ML-r²SCAN with hybrid band edges gives amorphous Tm2Zn2O5 on 4H-SiC (remark: a learned potential made the glass; this method failed a lab check; 4f levels left out) an electron barrier of -0.87 eV.